Rough figures, taken from calculations and perturbed at random.

The table lists the approximate r²SCAN 3D migration energy E_m (upper bound) for Zr migration by the interstitial mechanism in HfO2 (P21/c, monoclinic, charge +4) as about 2.8 eV.
If approximate r²SCAN is used for Fe_i diffusion in β-gallium(III) oxide (C2/m, charge state +2, unpaired electrons: 4), the resulting 3D migration energy E_m (upper bound) is 1.05 eV.
The approximate r²SCAN number for the 3D migration energy E_m (upper bound) of N migration by the vacancy mechanism in SiC (P63mc, 4H, on C's site, paired with a vacancy of C, charge +2, unpaired electrons: 1) is 4.61 eV.
The approximate r²SCAN result for the 3D migration energy E_m (upper bound) of Ta_i diffusion in polar orthorhombic hafnia (Pca21, charge state +5) is 3.61 eV.
As for C migration by the interstitial mechanism in TiSi2 (Fddd, C54), the upper-bound migration barrier for 2D percolation within the (0 1 0) plane with approximate r²SCAN comes out at 1.01 eV.
Turning to Pd_i diffusion in ordered zinc-blende In0.5Ga0.5As (P-4m2, charge state 0), the approximate r²SCAN 3D migration energy E_m (upper bound) amounts to 0.14 eV.
For C_i diffusion in hcp titanium (P63/mmc), the approximate r²SCAN 3D migration energy E_m (upper bound) is about 1.78 eV.
The approximate r²SCAN value of the 3D migration energy E_m (upper bound) for Fe_i diffusion in wurtzite beryllium oxide (P63mc, charge state 0, unpaired electrons: 2) is about 1.2 eV.
The upper-bound migration barrier for 2D percolation within the (1 -1 0) plane that approximate r²SCAN assigns to Cl_i diffusion in rutile titanium dioxide (P42/mnm, charge state +1) is about 0.85 eV.
Note on Mn_i diffusion in AlN (aluminum nitride) (charge state +2, unpaired electrons: 5): 3D migration energy E_m (upper bound) with approximate r²SCAN is 1.6 eV.
Q: What is the approximate r²SCAN 3D migration energy E_m (upper bound) for Mg_i diffusion in 4H-silicon carbide (P63mc, charge state +2)? A: about 3.0 eV.
If you need the upper-bound migration barrier for 2D percolation within the (0 1 0) plane for Na_i diffusion in polar orthorhombic hafnia (Pca21, charge state +1) (remark: 2 of the search's elastic bands or relaxations gave no result, which could hide a lower path), approximate r²SCAN gives about 2.8 eV.
For the indium–vacancy pair moving on the zirconium sublattice in monoclinic zirconium dioxide (P21/c, charge state -5) (remark: The guest and the vacancy have formal charges of one sign, so they may repel, and be kept together only by the definition), we find the approximate r²SCAN 3D migration energy E_m (upper bound) to be 3.54 eV.
This section concerns Cr_i diffusion in AlN (aluminum nitride) (charge state +3, unpaired electrons: 3), whose 3D migration energy E_m (upper bound) in approximate r²SCAN is about 2.71 eV.
